Estimates for ideal, clean interfaces

Q: What does surrogate r²SCAN+rVV10 give for I4/mmm Bi2O2Se(112) on Cmcm AgCuS(100)?
A: The work of separation is 0.65 J/m².

Q: What does surrogate r²SCAN+rVV10 give for a film of perovskite NdRhO3(100) on tetragonal Cu2ZnGeS4(001)?
A: The work of separation is 1.05 J/m².

Q: What does surrogate r²SCAN+rVV10 give for F-43m CdTe(100) on F-43m ErAuSn(110)?
A: The work of separation is 1.16 J/m².

Q: What does surrogate r²SCAN+rVV10 give for R-3m NaInSe2(11-20) on F-43m InP(110)?
A: The work of separation is 1 J/m².

Q: What does surrogate r²SCAN+rVV10 give for α-Li<sub>2</sub>O(111)/orthorhombic PdF<sub>4</sub>(110)?
A: The work of separation is 1.42 J/m².

Task: estimate the surrogate r²SCAN+rVV10 result for R-3c LaAlO3(10-14) on P42/nmc ZrO2(100).
Answer: work of separation 1.87 J/m²

Q: What does surrogate r²SCAN+rVV10 give for cubic KZnF<sub>3</sub>(110)/orthorhombic ScAlO<sub>3</sub>(100)?
A: The work of separation is 1.37 J/m².

Q: What does surrogate r²SCAN+rVV10 give for hexagonal MgB<sub>2</sub>(10-11)/cubic AuZn(100)?
A: The work of separation is 2.44 J/m².

Task: estimate the surrogate r²SCAN+rVV10 result for Al(001) bonded to MoB(110) (remark: this method has passed no lab check, and failed one on pairs that react).
Answer: work of separation 3.05 J/m²

Q: What does surrogate r²SCAN+rVV10 give for cubic SrSe(100) on a rhombohedral RbLaS2(10-14) substrate?
A: The work of separation is 0.91 J/m².

Q: What does surrogate r²SCAN+rVV10 give for cubic LaRh<sub>2</sub>(100)/B3 AlSb(100) (remark: this method failed a lab check: work of separation)?
A: The work of separation is 2.72 J/m².

Q: What does surrogate r²SCAN+rVV10 give for cubic TmAu(111)/trigonal HfSe<sub>2</sub>(0001) (remark: this method failed a lab check: work of separation)?
A: The work of separation is 1.39 J/m².

Q: What does surrogate r²SCAN+rVV10 give for Sb(0001) bonded to Ta<sub>2</sub>C(01−12) (remark: this method has passed no lab check, and failed one on pairs that react)?
A: The work of separation is 2.27 J/m².

Task: estimate the surrogate r²SCAN+rVV10 result for P63/mmc Sc2O2S(0001) on R-3 ScCl3(0001).
Answer: work of separation 0.29 J/m²

Q: What does surrogate r²SCAN+rVV10 give for Pm-3m VRh3(100) on I41/a CaWO4(001) (remark: this method failed a lab check: work of separation)?
A: The work of separation is 1.99 J/m².

Task: estimate the surrogate r²SCAN+rVV10 result for orthorhombic CaAg(010)/B1 LaBi(100).
Answer: work of separation 0.9 J/m²

Task: estimate the surrogate r²SCAN+rVV10 result for cubic RuAl(111)/hexagonal Ru<sub>7</sub>B<sub>3</sub>(0001).
Answer: work of separation 4.7 J/m²

Q: What does surrogate r²SCAN+rVV10 give for Hf(0001) bonded to YF<sub>3</sub>(001) (remark: this method failed a lab check: a work of adhesion's change between two substrates)?
A: The work of separation is 1.35 J/m².

Q: What does surrogate r²SCAN+rVV10 give for hexagonal AlN(10-10)/trigonal La<sub>2</sub>O<sub>2</sub>S(01-11)?
A: The work of separation is 1.23 J/m².

Task: estimate the surrogate r²SCAN+rVV10 result for TaN(10-10) (P-62m)/monoclinic ScTaO<sub>4</sub>(010) (remark: this method failed a lab check: work of separation).
Answer: work of separation 2.75 J/m²

Q: What does surrogate r²SCAN+rVV10 give for Fm-3m Pt(100) on Fm-3m Co2MnSi(211)?
A: The work of separation is 4.63 J/m².

Task: estimate the surrogate r²SCAN+rVV10 result for Zn(0001) bonded to Si-terminated CoSi(111) (remark: this method has passed no lab check, and failed one on pairs that react).
Answer: work of separation 2.41 J/m²

Q: What does surrogate r²SCAN+rVV10 give for monoclinic Ir<sub>4</sub>Si<sub>5</sub>(001)/orthorhombic PdGe(011)?
A: The work of separation is 2.86 J/m².

Task: estimate the surrogate r²SCAN+rVV10 result for cubic InSb(110)/cubic SrTe(100).
Answer: work of separation 0.25 J/m²